Estimates, from a fitted model

Columns: ML-estimated bandgap [eV]; ML-estimated incompressibility [GPa]; ML-estimated hardness [GPa]; ML-estimated formation enthalpy [eV per atom]
LiSBiSe: 0.48 43.0 1.1 -0.76
BaHgSe4Sn: 2.2 27.1 1.5 -0.95
AlCdSSb: 1.4 59 2.7 -0.56
BaSe0.98S0.02: 3.5 41.5 1.4 -2.33
Mg0.9Hg0.1Cl2: 5.6 23.3 1.0 -2.06
Te0.04Se0.96: 1.7 15.2 0.65 0.02
Al1.94Ga0.06OSi: 1.1 104 6.8 -1.15
CsPbBr1.99Cl1.01: 2.5 17.0 0.43 -1.50